# Properties predicted by machine learning for real and hypothetical materials

Q: What does ML-HSE06 give for BaTaGaCu2F12 (C2)?
A: The estimated bandgap energy is 3.03 eV.

Q: What does ML-HSE06 give for monoclinic strontium tin lanthanum telluride (Sr3SnLa2Te6) (C2/m)?
A: The estimated bandgap energy is 1.21 eV.

Task: estimate the ML-HSE06 result for rhombohedral francium ytterbium oxide (FrYbO2) (R-3m).
Answer: estimated bandgap energy 3.95 eV

Task: estimate the ML-HSE06 result for Ag3PoF (Pm-3m).
Answer: estimated bandgap energy 0.00 eV